Estimates for ideal, clean interfaces

| Formula | Method | Remark | Result |
|---|---|---|---|
| PtSi (100) (Pnma)/SrS (100) (Fm-3m) stack | ML-predicted r²SCAN+rVV10 | this method failed a lab check: work of separation | work of separation (WoS) 0.95 J/m2 |
| TaP (001) (I4_1md)/Ti2GaC (0001) (P6_3/mmc) stack | ML-predicted r²SCAN+rVV10 | - | work of separation (WoS) 4.72 J/m2 |
| NdSb (100) (Fm-3m)/GeAsSe (001) (Pnna) stack | ML-predicted r²SCAN+rVV10 | this method failed a lab check: work of separation | work of separation (WoS) 0.51 J/m2 |
| ZrSi2 (010) (Cmcm)/ZnSiO3 (110) (C2/c) stack | ML-predicted r²SCAN+rVV10 | this method failed a lab check: work of separation | work of separation (WoS) 1.96 J/m2 |
| IrSi (011)–V (110) interface | ML-predicted r²SCAN+rVV10 | this method has passed no lab check, and failed one on pairs that react | interfacial cleavage energy 4.64 J/m2 |
| AlAs (110) (F-43m)/LaScO3 (100) (Pnma) stack | ML-predicted r²SCAN+rVV10 | - | work of separation (WoS) 1.92 J/m2 |
| HfB2 (10-11) (P6/mmm)/SmRh (110) (Pm-3m) stack | ML-predicted r²SCAN+rVV10 | - | work of separation (WoS) 3.14 J/m2 |
| Zr5Te4 (100) (I4/m)/Cu3TaS4 (110) (P-43m) stack | ML-predicted r²SCAN+rVV10 | this method failed a lab check: work of separation | work of separation (WoS) 0.69 J/m2 |
| BP (100) (F-43m)/ThNiSn (110) (F-43m) stack | ML-predicted r²SCAN+rVV10 | - | work of separation (WoS) 2.79 J/m2 |
| Cu3Ge (001) (Pmmn)/Co2MnSi (110) (Fm-3m) stack | ML-predicted r²SCAN+rVV10 | - | work of separation (WoS) 2.89 J/m2 |
| Na (100) (Im-3m)/CuTe (001) (Pmmn) stack | ML-predicted r²SCAN+rVV10 | - | work of separation (WoS) 0.96 J/m2 |
| Ba2Nb5O9 (001) (P4/mmm)/CdSe (10-10) (P6_3mc) stack | ML-predicted r²SCAN+rVV10 | this method failed a lab check: work of separation | work of separation (WoS) 0.83 J/m2 |
| CrB4 (101) (Pnnm)/NbPd3 (001) (I4/mmm) stack | ML-predicted r²SCAN+rVV10 | - | work of separation (WoS) 4.63 J/m2 |
| MoTe2 (001) (P2_1/m)/Ta5Si3 (101) (I4/mcm) stack | ML-predicted r²SCAN+rVV10 | - | work of separation (WoS) 1.63 J/m2 |
| CoSn (10-10) (P6/mmm)/NiB (111) (Cmcm) stack | ML-predicted r²SCAN+rVV10 | - | work of separation (WoS) 2.79 J/m2 |
| WSi2 (101) (I4/mmm)/Pt (111) (Fm-3m) stack | ML-predicted r²SCAN+rVV10 | - | work of separation (WoS) 4.49 J/m2 |